Machine-learning estimates for real and hypothetical materials (not simulated directly):

ML-r2SCAN+rVV10 run on Mn2TiTe6 in C2/m, (001) surface finished: work function = 5.10 eV
ML-r²SCAN run on Hf3Hg(123) surface in Immm, orthorhombic finished: work function = 4.23 eV
ML-r²SCAN run on Tb2Ni3Si(01-15) surface in R-3m, rhombohedral finished: work function = 3.27 eV
ML-r²SCAN run on ScCuIn4 in P4/mmm, (100) surface finished: work function = 4.18 eV
ML-r²SCAN run on Co4Ag(110) surface in I4/m, tetragonal finished: work function = 4.22 eV
ML-r²SCAN run on Nb3Se4(001) surface in C2/m, monoclinic finished: work function = 4.48 eV
ML-r²SCAN run on Y2Rh2Cu(100) surface in C2/c, monoclinic finished: work function = 3.25 eV
ML-r²SCAN run on Y14In2Se5S5 in Cmcm, (011) surface finished: work function = 3.05 eV